Estimates, from a fitted model

# ML-estimated transverse sound velocity [km/s]; ML-estimated thermal conductivity [W/mK]; ML-estimated ΔH_f [eV/atom]
Mg0.92Cd0.08SiO3 | 4.84 5.7 -3.1
Cu0.74Ag0.26InTe2 | 1.75 1.87 -0.32
Tb6NiSb2 [P-62m] | 2.07 3.32 -0.77
Ba0.92Ni4Sb10.1Sn1.9 | 2.39 11.2 -0.31
Nb3Cd2NF16 | 2.00 0.93 -2.9
LiI0.4Cl0.6 | 2.12 1.13 -1.8
Ni4Sb8.18Sn3.82 | 2.31 23.5 -0.24
Ba0.92Ni4Sb5.5Ru6.5 | 2.60 5.8 -0.26
GaCdCuSe3 | 2.02 1.78 -0.61
MgHfGeO5 | 3.35 4.54 -3.0
trigonal CaBa2Sb2 [P-3m1, #164] | 1.86 1.23 -1.2
Sm2WC2 | 2.74 6.9 -0.43
I0.75Cl0.25Br | 1.13 0.68 -0.18
MnAgBi3Te2Se4 | 1.57 0.53 -0.36
Zn0.74Fe0.18Mg0.024Ni0.056Al1.99O4 | 4.77 7.4 -3.0
Ba3B4Ni4 | 2.46 6.4 -0.26